Pd (111) deposited on zircon-structured HfSiO₄ (100) by ML-r2SCAN+rVV10 (remark: this method failed a lab check) -> separation work 1.0 J/m²
SmSiTl(112̄4) [P6₃/mmc] by ML-DFT-r2SCAN -> work function φ 3.8 eV